Surrogate-model predictions (not simulated directly).

1. Sc$_4$IrRh$_3$ (Pmmm): ML-r2SCAN v$_t$ 2.78 km s⁻¹
2. MoO (molybdenum(II) oxide) (P4/mmm): ML-r²SCAN+rVV10 v$_F$,rms 5.44 ×10⁵ m/s
3. YHfAg$_2$P$_3$O$_{10}$ (P2$_1$/m): ML-r²SCAN with spin–orbit coupling coefficient α of the linear-in-k spin splitting in the conduction band 0.0000 eV Å
4. TiO(001) on a Ge(100) substrate: ML-r²SCAN+rVV10 interface dipole potential -1.67 eV
5. Ag$_4$CoZn$_3$ (P4/mmm): ML-r2SCAN v$_t$ 1.84 km s⁻¹
6. Fe$_4$Ca$_{15}$Sn (P4/mmm): ML-r2SCAN cohesive energy with SOC 2.66 eV atom⁻¹
7. TiB on α-Ga2O3(0001): ML-r²SCAN with HSE06 band edges (remark: this method failed a lab check) p-SBH 4.73 eV
8. TiRu3Fe8 (R3m): ML-r2SCAN normalized volume derivative of the magnetic moment, (V/M)(dM/dV) 0.96
9. Sr5As3F (I4/mcm), (001) surface: ML-r²SCAN+rVV10 estimated band gap energy at the crystal face 0.89 eV
10. ScYMn2Sb2 (P4mm): ML-r2SCAN maximum spin moment within an atomic sphere 3.92 Bohr magnetons
11. PdSbO$_4$ (Pna2$_1$): ML-r2SCAN F$_{vib}$ including zero-point energy at 1000 K -196 meV atom⁻¹
12. Ba$_3$Sc$_2$Si$_4$ (Cm): ML-r2SCAN C$_{11}$ 84 GPa